Estimates, from a fitted model

# ML-estimated shear modulus [GPa]; ML-estimated thermal conductivity κ [W/(m K)]; ML-estimated Young's modulus [GPa]; ML-estimated Debye temperature θ_D [kelvin]; ML-estimated atomic volume [Å³]
V3Ir0.7Co0.3, 110 21 295 472 13.49
Pd1.0125V0.8287Pr0.1462Te1.0125, 28 1.4 77 200 19.87
tantalum vanadium selenide (TaVSe) (Im-3m), 56 6.9 144 293 16.90
LaAg2 (Imma), 16 19 45.8 167 24.0
rubidium sodium oxide (Rb₁.₉₉₆Na₀.₀₀₄O₂) (Cmce), 9 1.1 25.0 186 22.2
Nb-Ta-Cr compound Nb₀.₄Ta₀.₆Cr₂, 90 26 242 431 14.04
Cr₃GeC₂, 100 17 252 554 10.47
Nb0.4Ta0.6Ge0.964, 90 11 234 349 16.63